Surrogate-model predictions

[ML-HSE06] monoclinic HfO2, interstitial C next to interstitial K: binding energy (positive if they attract) (C_i(-3) + K_i(0) → C_i–K_i(-3)) = 1.5 eV
[ML-HSE06] 4H-SiC, Ga_C-La_Si complex: binding energy evaluated at the conduction band's bottom = -0.52 eV